# Machine-learning estimates

Calculations on Zr2Sc2Ga3Ni5Ru2 [P4mm] with ML-r²SCAN yield a ΔHf of -0.56 eV per atom. With ML-r²SCAN+rVV10, we obtain for CuAl2-type Ta2Si (112) covered by Tl (0001) (remark: this method failed a lab check) an interfacial work of separation of 1.79 J/m^2. With ML-r²SCAN+rVV10, we obtain for Ta6Nb5Te2Pb2 [Cmm2, No. 35] a bulk modulus K of 98 GPa. With ML-r²SCAN, we obtain for the amorphous SiO2/HfO2 interface modified by an oxide layer of 75 at.% Nd and 25 at.% W on a cation basis (remark: a learned potential made the glass; this method failed a lab check; the HfO2 is largely crystalline) a gate threshold voltage shift of -0.427 V. Calculations on the (211) surface of Nb4CoSi [P4/mcc] with ML-RPBE yield a H adsorption energy (RPBE) of -0.88 eV. With ML-r²SCAN, we obtain for a-Mg0.4Al0.25Si0.24Sr0.11OxNy (N/(N+O) = 0.28) (remark: a learned potential made the glass) a formation energy of -2.44 eV per atom. Calculations on MgTiSb2O8 [Cmmm, No. 65] with ML-r²SCAN yield a ΔHf of -2.25 eV per atom. With ML-r²SCAN+rVV10, we obtain for amorphous Zr96Al4 oxynitride with 20% N (remark: a learned potential made the glass) an elastic modulus (E) of 147 GPa. Calculations on AlSb/In0.6875Al0.3125As0.875Sb0.125 grown on GaSb(001) with ML-HSE06 + spin-orbit coupling (remark: this method failed a lab check) yield an electron barrier from AlSb into In0.6875Al0.3125As0.875Sb0.125 of -1.03 eV. Calculations on an iodine dopant on a phosphorus site (I_P) in SrIn2P2 [P6_3/mmc, No. 194] with ML-HSE06 (remark: further charges may be stable) yield a (0/−) CTL above the VBM of 1.13 eV. With ML-r²SCAN, we obtain for the interface between Nb5Te4 and 3C-SiC (001) an interfacial energy per unit area (γ_int) of 1.81 J/m^2. Calculations on Y4Mg5Sc6O20 [R-3m] with ML-r²SCAN+rVV10 yield a hole eff. mass of 2.30 m_0.